At the ML-r2SCAN+rVV10 with HSE06 band edges level, 1L arsenene contacted by Ru(0001) (remark: this method failed a lab check) shows an electron barrier of 0.86 eV.
According to ML-r2SCAN+rVV10 with HSE06 band edges, the Fe2P-type Pd2Si(10-10)/wurtzite-derived Mg2PN3(100) interface, coincidence cell 2 (remark: this method failed a lab check) has an electron barrier of 3.38 eV.
At the ML-HSE06 level, the Ge_Ga defect in Al2GaSb3 (space group Cc) (remark: further charges may be stable) shows a transition level above valence band (+1/0) of 1.27 eV.
At the ML-r2SCAN+rVV10 level, Ta2O5(100) covered by Re(0001) (remark: this method failed a lab check) shows a work of separation of 1.38 J/m².
According to ML-HSE06, SiOSe (space group P21/c) has an estimated band gap of 4.32 eV.
At the ML-r2SCAN+rVV10 level, glassy titanium niobium barium oxide (Ti0.44Nb0.43Ba0.13O2.085) (remark: a learned potential made the glass) shows a Young's modulus of 82 GPa.
At the ML-r²SCAN level, a (01-12) slab of Al3Si2 (space group R-3m) shows a work function of 4.23 eV.
According to ML-r2SCAN+rVV10, 1L MoSSe (Se side down) contacted by Hf(0001) has a unrelaxed work of separation of 2.12 J/m².
According to ML-r²SCAN, Zr2Ni/CdSe(10-10) has an interface energy of -0.51 J/m².
At the ML-r2SCAN+rVV10 level, amorphous Al55Bi26Ba19 oxide (remark: a learned potential made the glass) shows a formation energy of -2.74 eV/atom.
According to ML-r2SCAN+rVV10, a (011) slab of PdAlGe2Ir2Te3 (space group P21/c) has a surface energy of 1.14 J/m2.
At the ML-HSE06 + spin-orbit coupling level, the InP/InAlAs (In fraction 0.25) interface, pseudomorphic on GaAs0.25Sb0.75(001) (remark: this method failed a lab check) shows an electron barrier from the first layer into the second of 0.49 eV.
At the ML-r2SCAN+rVV10 with HSE06 band edges level, the cubic Ca(111)/trigonal BaMg2P2(0001) interface (remark: this method failed a lab check) shows an electron barrier of 0.12 eV.
At the ML model of a dielectric-dependent hybrid + spin-orbit coupling level, the SrSn0.25Ti0.75O3/Sr0.5Ca0.5Sn0.25Ti0.75O3 interface, pseudomorphic on KTa0.75Nb0.25O3(001) (remark: this method failed a lab check) shows an electron barrier from the first layer into the second of 0.08 eV.
At the ML-RPBE level, a (111) slab of Ir6NbZr (space group P4/mmm) shows an adsorption energy of O by RPBE of -0.45 eV.
At the ML-r²SCAN level, LiSbF6 (space group R-3) shows a mean electron mass of 0.91 m_e.
According to ML-r²SCAN, cubic In2Ge2O7 has an electronic permittivity of 4.33.
At the ML-r2SCAN+rVV10 level, the neutral V_Sn defect in SnAgLi3 (space group R3m) (Sn-rich) shows a defect formation energy of 2.15 eV.
At the ML-r2SCAN, from the Fermi surface level, Cu5GeS3 (space group P42/m) shows a mean plasma frequency of 2.15 eV.
According to ML-r2SCAN+rVV10, In2BaTe2Se2 (space group Cccm) (at 300 K) has an isotopically pure lattice thermal conductivity of 1.42 W/(m K).
At the ML model of a dielectric-dependent hybrid + spin-orbit coupling level, β-AlGaO3/β-Al0.75Ga1.25O3 on β-AlIn0.25Ga0.75O3(−201) (remark: this method failed a lab check) shows a hole barrier from the first layer into the second of -0.08 eV.
At the ML model of the study of adsorption in HSE06+D4 (starting from r2SCAN+rVV10's structures) level, a (20-1) slab of AgCa3Ge3 (space group C2/m) shows an adsorption energy of CO by HSE06+D4 of -0.83 eV.
At the ML-r²SCAN level, amorphous ZrO2 with a crystalline Ru3Pd metal gate (remark: a learned potential made the glass) shows a unrelaxed work of separation of 1.51 J/m².
At the ML-r2SCAN+rVV10 level, bilayer Bi3Te4 (remark: this method failed a lab check) shows a work of separation of 0.332 J/m².